Crystal  Symmetry  System  Theory  Remark  Result
Zn2AlSbSe2  P2_13, no. 198  Se_i defect  ML-r²SCAN+rVV10 with HSE06 band edges  further charges may be stable  transition level above valence band (+1/0) 0.4 eV
ZnBeTe2(100)  Pmc2_1, no. 26  -  ML-DFT-r2SCAN  -  ionization potential 5.5 eV
Ge2Si  Cmcm, no. 63  -  ML-DFT-r2SCAN  -  formation energy 0.0 eV per atom
interface of KNbO3 with AgNbO3, pseudomorphic on BaTiO3(001)  -  -  an ML model of a dielectric-dependent hybrid+SOC  this method failed a lab check  hole barrier from the first layer into the second -0.7 eV
In0.4375Al0.5Ga0.0625P/Zn0.8125Cd0.1875Se0.5625Te0.4375 on GaAs(110)  -  -  ML-HSE06+SOC  this method failed a lab check  electron barrier from the first layer into the second 0.0 eV
K2Ba(SeO4)2  Pnnm, no. 58  -  ML-DFT-r2SCAN  -  mean electron effective mass 0.6 electron masses
Tl3NaOs2O8  P-3m1  -  ML-DFT-HSE06  -  estimated band gap 2.3 eV
ZnTe  P63mc  In on Zn's site  ML-r²SCAN+rVV10 with HSE06 band edges  further charges may be stable  transition level above valence band (+1/0) 1.8 eV
crystalline Zr3NiN4–a-Al2O3 interface, interfacial oxygen 7 nm⁻²  -  -  ML-DFT-r2SCAN  a learned potential made the glass; this method failed a lab check  effective work function 5.1 eV
CuInPtS4  Imma  Cu vacancy  ML-r²SCAN with HSE06 band edges  further charges may be stable  transition level above valence band (0/-1) 0.0 eV
ML PtS2 supported on Mg (0001)  -  -  ML-r²SCAN+rVV10  -  unrelaxed work of separation 2.0 J/m²
interface of Al0.3125In0.6875As with Al0.625Ga0.375As0.375Sb0.625, pseudomorphic on InP(001)  -  -  ML-HSE06+SOC  this method failed a lab check  electron barrier from the first layer into the second 0.8 eV
Be3B2  R-3c, no. 167  neutral V_Be defect, under beryllium-rich conditions  ML-DFT-r2SCAN  -  formation energy 0.2 eV
Ba4InNbS8  Cmmm  (010) surface  ML-DFT-r2SCAN  -  ionization potential 4.6 eV
Hg12S23  P3, no. 143  -  ML-DFT-HSE06  -  estimated band gap 1.9 eV
Cu (111) bonded to LiCl (110)  -  -  ML-r²SCAN+rVV10 with HSE06 band edges  -  electron barrier 3.9 eV